Within ML-r²SCAN, MoNb on a-SiO2 (remark: a learned potential made the glass; this method failed a lab check) is found to have an eWF of 3.9 eV.
Within ML-r²SCAN, crystalline Ti3HfC4 on a-Al2O3, with 7 O/nm² at the interface (remark: a learned potential made the glass; this method failed a lab check) is found to have an eWF of 4.2 eV.
Within ML-r²SCAN, Mg3Au on a-SiO2 (remark: a learned potential made the glass; this method failed a lab check) is found to have an eWF of 3.4 eV.
Within ML-r²SCAN, MoRe on a-ZrO2, with 2 O/nm² at the interface (remark: a learned potential made the glass; this method failed a lab check) is found to have an eWF of 4.2 eV.